Estimates for ideal, clean interfaces

F-43m NbRuSb(110) on Fm-3m Mg2Si(110) by estimated r2SCAN+rVV10 -> work of separation W_sep 2.53 J/m^2
cubic CoAl(100)/orthorhombic PbO(100) junction by estimated r2SCAN+rVV10 (remark: this method failed a lab check: work of separation) -> work of separation W_sep 1.45 J/m^2